Estimated by a model fitted to DFT

Task: estimate the ML-r2SCAN+rVV10 result for the Pm-3m LaAlO3 (110)/Pa-3 ZnSe2 (110) interface.
Answer: work of separation 0.75 J/m²

Q: What does ML-r2SCAN+rVV10 give for the Pca2_1 ZrO2 (110)/R-3c NdAlO3 (11-20) interface?
A: The work of separation is 2.42 J/m².